Estimates, from a fitted model

# ML-estimated total thermal conductivity [W/(m K)]; ML-estimated highest zone-centre phonon frequency [wavenumbers]; ML-estimated average atomic volume [Å^3]; ML-estimated modulus of rigidity [GPa]; ML-estimated bulk modulus B [GPa]
Rb₂CaO₂ | 1.87 366 21.0 18.2 41.5
NaAg₉Te₅ | 0.216 186 24.0 12.1 47.9
Li₃Se₄F | 1.17 436 19.11 13.8 28.0
Ba₇As₆H₄O₂₄ | 2.10 1585 15.35 25.9 56
Na5AuSe9O3 | 0.82 589 23.4 11.2 22.7
Tl₄Cd₄Fe₆Te₁₅Se | 0.97 230 29.6 13.6 30.5
NdTmO₃ | 2.24 615 14.35 76 155
Sr₂SiSSe₃ | 0.90 495 26.9 18.8 36.9
ErTeRuSe₂ | 1.82 235 22.7 30.9 67
SrFPbBi₀.₉₅Y₀.₀₅Se₃ | 0.67 234 26.1 22.4 42.8
Er(InO₂)₃ | 7.9 644 13.28 65 171
NbMn₄P₂ | 6.6 442 12.83 90 143
B₃NbO₇ | 4.02 1458 11.16 55 69
Li₂ZrSeO₆ | 3.56 860 10.47 77 119
RbY(WO₄)₂ | 2.81 921 13.50 38.6 107
Cu₃P₆N₈O₆ | 7.7 1270 11.26 55 95